La6BiSe5 (C2/m) | ML-r²SCAN+rVV10 | elastic anisotropy (universal index): 2.9
Mg2Cu5Sc (No. 139) | ML-r2SCAN meta-GGA | elastic anisotropy (universal index): 3.1